crystal; theory; remark; result
β-(AlxGa1−x)2O3 (x = 0.375)/β-(AlxGa1−x)2O3 (x = 0.625) interface, strained to β-Al1.25In0.25Ga0.5O3 (010); an ML model of a dielectric-dependent hybrid + SOC; this method failed a lab check; electron barrier from the first layer into the second 0.53 eV
P-3m1 Nd2O3(0001) on P-31m CdAs2O6(10-10), fit 2; ML-r2SCAN+rVV10 with HSE06 band edges; 4f levels left out; valence offset (film less substrate) 2.02 eV
amorphous Ge32As10Si10Se48; ML-r2SCAN; a learned potential made the glass; static dielectric constant 14.0
Ga35.2La4.8O60 glass; ML-r2SCAN; a learned potential made the glass; formation energy -2.42 eV/atom